Neural-network predictions for possibly hypothetical materials (not calculations).

hexagonal Nb$_2$CAs (space group P6$_3$/mmc)
functional: ML-r2SCAN, quasi-harmonic to first order
average linear CTE at room temperature (r2SCAN): 6.6 ppm/K

rhombohedral Na$_2$HfO$_3$ (space group R$\bar{3}$)
functional: ML-r2SCAN+rVV10
bulk modulus: 101 GPa

orthorhombic CeBr$_2$·H$_2$O (space group Pnma), V$_{\mathrm{O}}^{×}$, O-rich regime
functional: ML-r2SCAN+U+rVV10
E$_f$: 4.05 eV

ZrCl$_2$(0001)/AlGaN$_2$(010) [wurtzite (10-10)]
functional: ML-r2SCAN+rVV10
remark: this method failed a lab check
interface separation energy: 0.26 J m⁻²

triclinic Mg$_7$MnTaW$_7$O$_{32}$ (space group P1)
functional: ML-r2SCAN+U+rVV10
ΔH$_f$: -2.57 eV/atom

monoclinic Ba$_2$NdAlS$_5$ (space group P2$_1$)
functional: ML-r2SCAN+rVV10
shear modulus: 23.5 GPa

tetragonal ordered K$_{0.5}$Rb$_{0.5}$Na$_2$Zn$_2$F$_7$ (space group I4/mmm)
functional: ML-r²SCAN
electron band mass: 0.52 m_0

monoclinic K$_2$Sr$_6$TaTi$_4$Sb$_3$O$_{24}$ (space group Pm)
functional: ML-r²SCAN
plasma frequency: 2.14 eV

trigonal Li$_3$AgGd$_2$Ga$_6$O$_{12}$(2$\bar{1}$$\bar{1}$2) slab (space group P$\bar{3}$1m)
functional: ML-r²SCAN
ionisation energy: 4.71 eV

FePtS$_4$ homobilayer
functional: ML-r2SCAN+rVV10
remark: this method failed a lab check
separation work: 0.481 J m⁻²

monoclinic ZrTiTe$_3$(10$\bar{1}$) slab (space group C2/m)
functional: ML-r²SCAN
E$_{surf}$: 0.25 J m⁻²

glassy 67.9SnO$_2$-23.5Ga$_2$O$_3$-8.6ZnO (mol%)
functional: ML-r²SCAN
remark: a learned potential made the glass
zero-frequency dielectric constant: 13.7

tetragonal Zr$_4$Nb$_3$BN$_4$(103) slab (space group P4mm)
functional: ML-r²SCAN
E$_{surf}$: 2.14 J m⁻²

tetragonal ordered Ga$_{0.5}$In$_{0.5}$As(100) slab (space group P$\bar{4}$m2)
functional: ML-r2SCAN+rVV10
ionisation energy: 5.12 eV

amorphous Hf$_{0.9}$Al$_{0.1}$O$_{1.95}$/3C-SiC interface
functional: ML-r2SCAN with hybrid band edges
remark: a learned potential made the glass; this method failed a lab check
conduction-band offset ΔE$_c$ (barrier for electrons): 2.45 eV

interface of Ga$_{0.5}$In$_{0.5}$As with InAs on InP(001)
functional: ML-HSE06+SOC
remark: this method failed a lab check
ΔE$_v$ (In$_{0.5}$Ga$_{0.5}$As relative to InAs): -0.14 eV